# Surrogate-model predictions for real and hypothetical materials (not calculations)

Calculations on BaSnTeO$_{6}$ (space group P$\bar{3}$1c) with ML-r2SCAN meta-GGA yield an estimated E$_{gap}$ of 3.5 eV.

Calculations on aluminum arsenide (110) contacted by cobalt monosilicide with ML-r2SCAN meta-GGA yield a specific interfacial energy of 1.9 J/m^2.